These calculated values have been blurred a little, so none is exact

1. monoclinic HfO2 (space group P21/c, No. 14), pair made of an In substitutional on Hf and H at an interstitial site: approximate HSE06 hybrid DFT binding energy of the complex for In_{Hf} (q = -1) + H_{i} (q = -1) → (In_{Hf}-H_{i}) (q = -2) (positive if bound) -0.08 eV
2. cubic Y2O3, pair made of an O interstitial and an O interstitial: approximate HSE06 hybrid DFT binding energy of the complex for O_{i} (q = +1) + O_{i} (q = +1) → (O_{i}-O_{i}) (q = +2) (positive if bound) -0.22 eV
3. B1 MgO, pair made of a N substitutional on O and a Mg-site vacancy: approximate HSE06 hybrid DFT (remark: N_O–v_Mg can rearrange into a lower defect) binding energy of the complex for N_{O} (q = 0) + V_{Mg} (q = -2) → (N_{O}-V_{Mg}) (q = -2) (positive if bound) 0.16 eV
4. zinc-blende AlAs (space group F-43m), vacancy of Al next to a vacancy of As: approximate HSE06 hybrid DFT E_CBM - E(2+/1+) 2.08 eV
5. α-quartz SiO2 (space group P3221), C on O's site next to interstitial K: approximate HSE06 hybrid DFT binding energy of the complex for C_{O} (q = 0) + K_{i} (q = +1) → (C_{O}-K_{i}) (q = +1) (positive if bound) 0.2 eV
6. zinc-blende Si0.5Ge0.5 (space group F-43m, No. 216), pair made of a B substitutional on Si and a Sb substitutional on Si, alloy in an ordered configuration: approximate HSE06 hybrid DFT (remark: B_Si(-1) can rearrange into a lower defect) binding energy of the complex for neutral defects (positive if bound) 1.57 eV
7. C (space group Fd-3m, No. 227), Al diffusing interstitially, diamond-cubic, +1 charge state: approximate HSE06 hybrid DFT migration barrier for 3D percolation 0.44 eV
8. Mo (space group Im-3m), Zr migration by the vacancy mechanism, bcc, on Mo's site, paired with a vacancy of Mo: approximate r2SCAN meta-GGA migration barrier for 3D percolation 1.68 eV
9. α-Al2O3 (space group R-3c), La on Al's site next to La on Al's site: approximate HSE06 hybrid DFT E(2+/1+) - E_VBM 0.17 eV
10. 4H-SiC, pair made of a Sc substitutional on Si and H at an interstitial site: approximate HSE06 hybrid DFT binding energy of the complex for Fermi energy at the conduction band edge (positive if bound) 0.13 eV
11. wurtzite AlN, pair made of a Ge substitutional on Al and a Ge substitutional on Al: approximate HSE06 hybrid DFT binding energy of the complex for Ge_{Al} (q = +1) + Ge_{Al} (q = +1) → (Ge_{Al}-Ge_{Al}) (q = +2) (positive if bound) -0.42 eV
12. wurtzite BeO, pair made of a B substitutional on Be and a F substitutional on O: approximate HSE06 hybrid DFT (remark: B_Be–F_O(-4) can rearrange into a lower defect; B_Be–F_O(-4) may not be converged; B_Be–F_O can rearrange into a lower defect) binding energy of the complex for B_{Be} (q = -3) + F_{O} (q = -1) → (B_{Be}-F_{O}) (q = -4) (positive if bound) 1.75 eV
13. rutile TiO2 (space group P42/mnm, No. 136), pair made of a F substitutional on O and a Nb substitutional on Ti: approximate HSE06 hybrid DFT (remark: sensitive to the host's soft mode) E(1+/0) - E_VBM 3 eV
14. ordered Hf0.5Zr0.5O2 (space group Pc, No. 7), pair made of a N substitutional on O and a Ti substitutional on Hf, alloy in an ordered configuration: approximate HSE06 hybrid DFT E(1−/2−) - E_VBM 3.82 eV
15. hexagonal La2O3 (space group P-3m1, No. 164), pair made of a Ge substitutional on La and a Ge substitutional on La: approximate HSE06 hybrid DFT binding energy of the complex for Ge_{La} (q = +1) + Ge_{La} (q = +1) → (Ge_{La}-Ge_{La}) (q = +2) (positive if bound) -0.19 eV
16. monoclinic ZrO2, pair made of a Sc substitutional on Zr and an Y substitutional on Zr: approximate HSE06 hybrid DFT (remark: the host may rearrange around Sc_Zr–Y_Zr(0)) binding energy of the complex for Sc_{Zr} (q = 0) + Y_{Zr} (q = 0) → (Sc_{Zr}-Y_{Zr}) (q = 0) (positive if bound) 0.7 eV